* titanium aluminide (101) deposited on bixbyite-structured indium oxide (110): ML-r2SCAN+rVV10 with HSE06 band edges Schottky barrier Φn -0.59 eV
* CdGaAsS (space group R3m, rhombohedral), Ir_Ga: ML-r2SCAN with HSE06 band edges (remark: further charges may be stable) (+/0) thermodynamic transition level above the valence band edge 0.52 eV
* Ni(111) on BaF2(111) (fluorite structure): ML-r2SCAN+rVV10 with HSE06 band edges Schottky barrier Φn 3.40 eV
* SrLa8Ir5 (space group C2/m, monoclinic), (001) slab: ML-RPBE RPBE adsorption energy of H -0.57 eV